In place of calculations or measurements, all entries below give a machine-learned model's estimate of what the named method would yield. Some random noise has been added.

In this work, the relaxed film-substrate work of separation for a layer of V(110) on a substrate of PbF2(111) (fluorite structure) with N at a coverage of 1/4 ML sandwiched between them (remark: this method failed a lab check: a work of adhesion's change between two substrates) at the ML-r2SCAN+rVV10 level is 1.3 J/m2.
Note on SiGe containing the Re-on-Ge substitution and interstitial Sc as nearest neighbours: pair stabilization energy (energy saved by combining two neutral defects into a neutral complex) with ML-HSE06 is 1.9 eV.
Turning to Cr on a host lattice site as a nearest neighbour of Cr occupying one Si site in Si (Fd-3m), the ML-HSE06 pair stabilization energy (energy saved by combining two neutral defects into a neutral complex) amounts to 2.1 eV.
The ML-r2SCAN functional places the segregation energy (negative when the best interface site is more stable than a site inside the semiconductor) for substitutional C at the boundary between Ge(110) and a film of Sc (remark: an idealized interface) at -1.9 eV.
ML-r2SCAN relaxed separation work (lower of the values for leaving the impurity on the film or on the substrate) for TiN(110) (rock salt structure) covered first with a sheet density of 9.1e14 S atoms per cm² and then with Nb(110) (remark: not checked against measurements): 1.92 J/m2.
With the ML-r2SCAN functional, the interface segregation energy (lowest-energy interface site minus semiconductor bulk site) for one Pt atom in an interstitial position in the interfacial region of amorphous Nb0.9Ti0.1O2.45/SiGe(001) (remark: an idealized interface; a learned potential made the glass) works out to about -1.19 eV.
Result for one Cu atom in an interstitial position attached to a vacancy with three Be on neighbouring lattice sites in Ge (Fd-3m), ML-HSE06 level, sequential binding energy (energy with which the preformed neutral cluster holds one further neutral interstitial): 2.22 eV.
What does ML-r2SCAN+rVV10 give for the relaxed work of separation of an overlayer of Ag(001) on ZrO2(-111) (baddeleyite structure) with an amount of S equivalent to 1/3 ML at the buried interface (remark: this method failed a lab check: a work of adhesion's change between two substrates)? 0.6 J/m².
At the ML-HSE06 level, the pairing energy (isolated neutral defects minus neutral pair, positive if bound) for a pair of adjacent defects in silicon comprising one Sr atom in place of a host Si atom and substitutional Ba is about 2.4 eV.
Going by ML-r2SCAN+rVV10, the work of separation after relaxation for the Bi(0001)/baddeleyite-type ZrO2(001) stack with B at 1.83 monolayer coverage between the layers (remark: this method failed a lab check: a work of adhesion's change between two substrates) should be about 0.4 J/m².
At the ML-r2SCAN level, the segregation energy (energy change on moving the dopant from inside the semiconductor to its most stable interface site) for an extra Hf atom between lattice sites at the interface that SiGe(110) forms with LaGe (remark: an idealized interface) is -1.8 eV.
Turning to a complex of P at a site normally held by O and an extra Sc atom between lattice sites at nearest-neighbour separation in Sc2O3, the ML-HSE06 binding energy (drop in energy from two distant neutral defects to one neutral pair) amounts to about 3.71 eV.
According to ML-HSE06, the neutral-state binding energy for B on the Sn sublattice and one Cr atom in place of a host Sn atom side by side in litharge-type SnO equals about -1.3 eV.
If ML-HSE06 is used for the nearest-neighbour configuration of Co at a site normally held by Al and N on the As sublattice in AlAs (F-43m) (remark: all defects neutral), the resulting binding energy is 0.6 eV.
The ML-HSE06 functional places the pairing energy (isolated neutral defects minus neutral pair, positive if bound) for Br substituting for S and an added Ru atom on top of the layer in adjacent positions in the monolayer MoS2 lattice at 1.8 eV.
For Zn on a host lattice site in the interfacial region of YGa2 (relaxed from COD 1523117)/Si(111) (remark: an idealized interface), we find the ML-r2SCAN segregation energy (energy change on moving the dopant from inside the semiconductor to its most stable interface site) to be about -2.6 eV.
